Estimates, from a fitted model

compound | ML-estimated electron effective mass [m₀]
Rb3P2In = 0.214
AsSCl = 0.78
TaTl3In10Ag2Se20 = 0.251
KSe = 0.472
BaYbGaO4 = 20.8
SnO0.02Se0.98 = 0.190
Cd0.95Zn0.2In1.7Zr0.15O4 = 0.227
Cd1.15In1.7Sn0.0375Ti0.1125O4 = 0.233
Cs3LaSbI3Cl6 = 0.97
Bi2Te2.02S0.98 (space group R-3m) = 0.097
CePS3 = 6.4
Ti0.6Hf0.4N1.33 = 0.492
MgAl2Se4 = 0.319
Sb2CoS4 = 1.08
Ca2MgP2 (space group Cmc21) = 0.435
Ca1.25Sr0.2In1.1Sn0.45O4 = 0.357
AlInS5Zn2 = 0.287
Cd1.45In1.1Sn0.252Ge0.198O4 = 0.217
BaFe2HgIr2S7 = 3.80
Hg3N2 = 0.181
Ga0.97B0.03N (space group P63mc) = 0.220
SrB = 0.50